Machine-learning estimates, not calculations

{"formula": "InGaZnO4", "sg": "#10", "case": "S-Ga pair (S_O–Ga_Zn), an ordered alloy", "xc": "ML-predicted HSE", "remark": "shallow levels aren't counted", "E(5+/3+) - E_VBM [eV]": 0.1}
{"formula": "4H-SiC", "sg": "#186", "case": "H-Te pair (H_i–Te_C)", "xc": "surrogate HSE", "remark": "shallow levels aren't counted", "E(1+/1−) - E_VBM [eV]": 2.97}
{"formula": "h-BN", "sg": "#194", "case": "Ge-Cd pair (Ge_B–Cd_B)", "xc": "estimated HSE", "remark": "shallow levels aren't counted", "E(1+/0) - E_VBM [eV]": 0.98}
{"formula": "α-Al2O3", "sg": "R-3c", "case": "Mo on Al's site next to Zn on Al's site", "xc": "surrogate HSE", "remark": "shallow levels aren't counted", "E(1+/0) - E_VBM [eV]": 3.14}
{"formula": "HfO2", "sg": "#29", "case": "Y-P pair (Y_Hf–P_Hf)", "xc": "ML-HSE", "remark": "shallow levels aren't counted", "E(1+/0) - E_VBM [eV]": 0.66}
{"formula": "wurtzite AlN", "sg": "P63mc", "case": "Ca on Al's site next to interstitial N", "xc": "ML-estimated HSE", "remark": "shallow levels aren't counted", "E(1+/0) - E_VBM [eV]": 1.22}
{"formula": "HfZrO4", "sg": "#7", "case": "Cu-Mg pair (Cu_i–Mg_Hf), an ordered alloy", "xc": "surrogate HSE", "remark": "shallow levels aren't counted", "E(1+/0) - E_VBM [eV]": 0.99}
{"formula": "cubic Y2O3", "sg": "#206", "case": "vacancy-Sn pair (V_O–Sn_Y)", "xc": "ML-predicted HSE", "remark": "shallow levels aren't counted", "E(0/1−) - E_VBM [eV]": 4.16}
{"formula": "cubic CaF2", "case": "vacancy-C pair (V_F–C_F)", "xc": "ML-estimated HSE", "remark": "shallow levels aren't counted", "E(1−/2−) - E_VBM [eV]": 9.1}
{"formula": "zinc-blende ZnS", "case": "Ti-Si pair (Ti_Zn–Si_S)", "xc": "ML-estimated HSE", "remark": "shallow levels aren't counted", "E(1−/2−) - E_VBM [eV]": 3.26}
{"formula": "anatase TiO2", "sg": "I41/amd", "case": "Sr on Ti's site next to Te on O's site", "xc": "estimated HSE", "remark": "shallow levels aren't counted", "E(4+/2+) - E_VBM [eV]": 1.65}
{"formula": "monoclinic ZrO2", "sg": "#14", "case": "Co-C pair (Co_i–C_O)", "xc": "ML-predicted HSE", "remark": "shallow levels aren't counted", "E(5+/4+) - E_VBM [eV]": 2.38}